Calculated results with some random noise added

[approximate HSE06] α-quartz SiO2, Ga_Si-N_O complex (remark: the host may rearrange around Ga_Si–N_O(+3); Ga_Si–N_O(+3) may not be converged): binding energy (positive if they attract) (Ga_Si(+1) + N_O(+1) + h⁺ → Ga_Si–N_O(+3)) = 4.49 eV
[approximate HSE06] Si-I, Ge on Si's site next to Se on Si's site: charge-conserving binding energy for Ge_Si(0) + Se_Si(+2) → Ge_Si–Se_Si(+2) = -0.14 eV